Surrogate-model predictions

Calculations on cubic La(100) covered by orthorhombic CaAg(001) with ML-r2SCAN+rVV10 yield an ideal work of separation (W_sep) of 1.56 J m-2.
Calculations on cubic Pd(110) covered by cubic CoAl(110) with ML-r2SCAN+rVV10 yield an ideal work of separation (W_sep) of 4.32 J m-2.
With ML-r2SCAN+rVV10, we obtain for hexagonal Ti5Si3(10-11) covered by cubic Pb(111) an ideal work of separation (W_sep) of 2.04 J m-2.
With ML-r2SCAN+rVV10, we obtain for TiO2(112) (I41/amd) covered by cubic La2Sn2O7(100) an ideal work of separation (W_sep) of 1.46 J m-2.
Calculations on cubic Ta(110) covered by orthorhombic ZrSi(010) with ML-r2SCAN+rVV10 yield an ideal work of separation (W_sep) of 4.73 J m-2.
With ML-r2SCAN+rVV10, we obtain for Pnma PdGe(101) on Fm-3m VH2(111) an ideal work of separation (W_sep) of 1.72 J m-2.
With ML-r2SCAN+rVV10, we obtain for P63/mmc Nb2GaC(0001) on Pm-3m ZrRh3(111) an ideal work of separation (W_sep) of 5.04 J m-2.
With ML-r2SCAN+rVV10, we obtain for rhombohedral GaGeTe(0001) covered by monoclinic Ir4Si5(100) (remark: this method failed a lab check: work of separation) an ideal work of separation (W_sep) of 0.5 J m-2.
Calculations on tetragonal SrGa4(112) covered by hexagonal Ti(0001) with ML-r2SCAN+rVV10 yield an ideal work of separation (W_sep) of 2.76 J m-2.
With ML-r2SCAN+rVV10, we obtain for tetragonal Ba2ZrO4(001) covered by cubic TaC(100) (remark: this method failed a lab check: work of separation) an ideal work of separation (W_sep) of 0.85 J m-2.
With ML-r2SCAN+rVV10, we obtain for the Cu3Au(111)/Nb2O5(111) interface (remark: this method failed a lab check: a work of adhesion's change between two substrates) a separation work of 0.89 J m-2.
With ML-r2SCAN+rVV10, we obtain for P63/mmc Tc(10-11) on Pnma YScO3(110) (remark: this method failed a lab check: work of separation) an ideal work of separation (W_sep) of 1.83 J m-2.
Calculations on orthorhombic GdAlO3(001) covered by orthorhombic Ba3GeO(010) with ML-r2SCAN+rVV10 yield an ideal work of separation (W_sep) of 0.89 J m-2.
Calculations on hexagonal C(0001) covered by rhombohedral B13C2(0001) with ML-r2SCAN+rVV10 yield an ideal work of separation (W_sep) of 0.87 J m-2.
Calculations on orthorhombic Ta3S2(010) covered by trigonal Sb2Te(0001) with ML-r2SCAN+rVV10 yield an ideal work of separation (W_sep) of 0.27 J m-2.
Calculations on trigonal CaMg2Bi2(0001) covered by hexagonal PtSn(10-10) with ML-r2SCAN+rVV10 (remark: this method failed a lab check: work of separation) yield an ideal work of separation (W_sep) of 1.45 J m-2.
Calculations on Im-3m W(100) on Pnnm OsSb2(010) with ML-r2SCAN+rVV10 (remark: this method failed a lab check: work of separation) yield an ideal work of separation (W_sep) of 3.35 J m-2.
Calculations on Fm-3m Co2MnGa(110) on I4/mmm Bi2O2Te(103) with ML-r2SCAN+rVV10 (remark: this method failed a lab check: work of separation) yield an ideal work of separation (W_sep) of 1.61 J m-2.
Calculations on monoclinic ZrMo2O8(20-1) covered by hexagonal CuScO2(10-10) with ML-r2SCAN+rVV10 yield an ideal work of separation (W_sep) of 1.01 J m-2.
Calculations on P42/mnm IrO2(110) on Fm-3m SrCl2(110) with ML-r2SCAN+rVV10 (remark: this method failed a lab check: work of separation) yield an ideal work of separation (W_sep) of 1.07 J m-2.
Calculations on P4/mmm TiAl(110) on I-4 Ni3P(100) with ML-r2SCAN+rVV10 yield an ideal work of separation (W_sep) of 3.76 J m-2.
With ML-r2SCAN+rVV10, we obtain for trigonal SrMg2N2(10-11) covered by cubic PaN(100) (remark: this method failed a lab check: work of separation) an ideal work of separation (W_sep) of 1.7 J m-2.
Calculations on P63/mmc Hf(10-11) on Fm-3m ThSe(100) with ML-r2SCAN+rVV10 yield an ideal work of separation (W_sep) of 2.07 J m-2.
With ML-r2SCAN+rVV10, we obtain for monoclinic Ba2ZnO3(001) covered by rhombohedral SrCN2(01-12) an ideal work of separation (W_sep) of 0.88 J m-2.